Task: estimate the ML-r2SCAN+rVV10 result for NbOF3 (Cmcm).
Answer: effective mass of electrons 0.61 m₀

Q: What does ML-r2SCAN give for La₂Lu₄ScInTe₁₂ (P2, no. 3)?
A: The effective mass of electrons is 0.60 m₀.

Q: What does ML-r2SCAN+U give for Co₂CrSnO₆ (Cc, no. 9)?
A: The effective mass of electrons is 4.0 m₀.

Task: estimate the ML-r2SCAN+rVV10 result for C₁₁H₁₆ClN₅O₂ (Cc, no. 9).
Answer: effective mass of electrons 8.3 m₀

Task: estimate the ML-r2SCAN result for Sn2SiO6 (C2/c).
Answer: effective mass of electrons 0.43 m₀

Q: What does ML-r2SCAN give for AcMg₂NbN₄ (Pmn2₁, no. 31)?
A: The effective mass of electrons is 0.60 m₀.

Q: What does ML-r2SCAN+rVV10 give for Rb₂SbCl₅ (Pmm2, no. 25)?
A: The effective mass of electrons is 1.09 m₀.

Task: estimate the ML-r2SCAN+U result for Ge3Mo2O9 (P-1).
Answer: effective mass of electrons 0.59 m₀

Task: estimate the ML-r2SCAN result for CaBeGe2O6 (C2/c).
Answer: effective mass of electrons 0.45 m₀

Task: estimate the ML-r2SCAN+U result for LiCaPuZnO₆ (R3, no. 146).
Answer: effective mass of electrons 10.1 m₀

Q: What does ML-r2SCAN+rVV10 give for defect stannite zinc thiogallate?
A: The effective mass of electrons is 0.243 m₀.

Q: What does ML-r2SCAN+rVV10 give for PbInO₂I (P312, no. 149)?
A: The effective mass of electrons is 0.43 m₀.

Q: What does ML-r2SCAN give for Mn₂SiO₅ (Pnnm, no. 58)?
A: The effective mass of electrons is 3.6 m₀.

Task: estimate the ML-r2SCAN result for BaZn2(GdO3)2 (P-1).
Answer: effective mass of electrons 0.51 m₀

Task: estimate the ML-r2SCAN+rVV10 result for LaBi15W8O48 (P1).
Answer: effective mass of electrons 1.92 m₀

Q: What does ML-r2SCAN give for SrMg3TiN4 (Cm)?
A: The effective mass of electrons is 1.29 m₀.